Output of a DFT surrogate for real and hypothetical materials (not simulated directly)

ML-r²SCANh gives ZrSn₇O₈(SO₄)₈ (P1̄, triclinic) an estimated electronic band gap of 4.95 eV.
ML-r²SCAN gives the (101̄) facet of GaP₃O₉ (P2₁/m, monoclinic) (from the bulk band edges) an IP of 8.81 eV.
ML-r²SCAN with HSE06 band edges gives Cl on O's site in MgZnO2 (R-3m) (in the growth that favours it most) (remark: further charges may be stable) a formation energy for E_F in the middle of the band gap of 1.96 eV.
ML-r²SCAN with HSE06 band edges predicts that the Si(100)/V₂C interface, with F segregated at the interface (remark: this method failed a lab check) has an n-SBH of 0.50 eV.
ML-r²SCAN+rVV10 gives InGeSe3 (C2/m) a hole effective mass of 0.76 m0.
ML-r²SCAN+U+rVV10 gives TlFeO(CO₃) (P2₁/c, monoclinic) a conduction-band effective mass of 15.2 m0.
ML-r²SCAN gives SiO₂/HfO₂ (amorphous, oxide dipole layer with P/Po = 75/25) (remark: a learned potential made the glass; this method failed a lab check; the HfO2 is largely crystalline) a threshold voltage shift ΔV_th of -1.000 V.
ML-r²SCAN gives La2ScFe6Os3B6 (C222) an estimated electronic band gap of 0.00 eV.
ML-HSE06 gives a Fe substitutional on Sb in zinc-blende AlSb (remark: further charges may be stable) a (0/+1) CTL above the VBM of 0.01 eV.
ML-r²SCAN+rVV10 predicts that KTlAgI₃ (potassium thallium silver iodide) (P2₁/m, monoclinic) has a shear modulus G of 6.3 GPa.
ML-r²SCAN+rVV10 gives the (011) facet of ordered Ge₀.₉₃₇₅Si₀.₀₆₂₅H₄ (P1, triclinic) a surface energy σ of 0.06 J/m^2.
ML-r²SCAN gives K in Mo at 550 K a GB segregation free energy of -2.29 eV.
ML-r²SCAN predicts that the (221) facet of Sc-Al-Zn-Ru compound ScAl₆ZnRu₂ (Pm3̄m, cubic) has an E_vac − E_F of 4.11 eV.
ML-r²SCAN gives C₇H₅N₃O (Cc, monoclinic) (temperature: 300) a κ_L (avg., isotopically pure, 300 K, r2SCAN-BTE) of 1.77 W m-1 K-1.
ML-r²SCAN+rVV10 gives amorphous Si-B-Ba-O (cation ratio Si:B:Ba = 62:26:12) (remark: a learned potential made the glass) a density of 2.66 g/cm3.
ML-r²SCAN with HSE06 band edges gives the AlSb(001)/MgEr interface (remark: this method failed a lab check; 4f levels left out) an n-SBH of 0.64 eV.
ML-r²SCAN gives the Zr-Rh-Au-Zn compound Zr₃RhAu₂Zn₃ (P6̄2m, hexagonal) a bulk modulus B of 142 GPa.
ML-r²SCAN predicts that the Rh-Mn-Ga compound RhMnGa (F4̄3m, cubic) has a formation energy from the elements of -0.50 eV per atom.
an ML model of the study of adsorption in HSE06+D4 (starting from r²SCAN's structures) predicts that the (110) facet of Ba₂InHfO₆ (barium indium hafnium oxide) (Fm3̄m, cubic) has a ΔE_ads(CO) at the HSE06-D4 level of -1.52 eV.
ML-r²SCAN+rVV10 predicts that Cs₇AsTe₂ (Cc, monoclinic) has an estimated electronic band gap of 0.75 eV.
ML-r²SCAN gives Dy₂Fe₁₇N₃ (dysprosium iron nitride) (Imm2, orthorhombic) (remark: without LO-TO splitting) an ω_max(Γ) of 664 1/cm.
ML-r²SCAN predicts that amorphous gallium-germanium-arsenic-tellurium (5 at.% Ga, 7 at.% Ge, 18 at.% As and 70 at.% Te) (remark: a learned potential made the glass) has a static dielectric constant of 26.7.
ML-PBEsol gives the (011̄1) facet of CaSc₂O₃ (calcium scandium oxide) (P3̄m1, trigonal) a surface energy σ of 1.10 J/m^2.
ML-r²SCAN+U+rVV10 gives ZnBa₃O₄ (zinc barium oxide) (I4/mcm, tetragonal) a bulk modulus B of 84 GPa.
ML-r²SCAN predicts that the neutral F vacancy in sillimanite-type LiZn(SO₄)F (F-rich) has a ΔE_f of 5.18 eV.
ML-PBEsol gives BaMg11Ag (C2/m) an electrical resistivity at 300 K of 18.9 μΩ-cm.
ML-r²SCAN with HSE06's shift predicts that amorphous B84Nb16 oxide (remark: a learned potential made the glass; this method failed a lab check) has an estimated Tauc-plot optical bandgap of 4.88 eV.
ML-r²SCAN predicts that the (100) surface of Lu12N13 (I4/m) has a surface energy σ of 1.31 J/m^2.
ML-r²SCAN gives Ac₂MgHfS₆ (actinium magnesium hafnium sulfide) (P2₁/c, monoclinic) an electronic contribution to the dielectric constant from r2SCAN of 6.43.
ML-r²SCAN predicts that Sm3Ir (Pnma) (remark: 4f levels left out) has an estimated electronic band gap of 0.00 eV.
ML-r²SCAN+rVV10 with HSE06 band edges gives ZrMo₂O₈(001) (C2/c) with a KLaO₂(101̄4) (R3̄m) overlayer a valence band step from ZrMo₂O₈ to KLaO₂ of 1.83 eV.
ML-r²SCAN+rVV10 gives Hf(CO₃)₂ (P2₁/c, monoclinic) an estimated electronic band gap of 4.28 eV.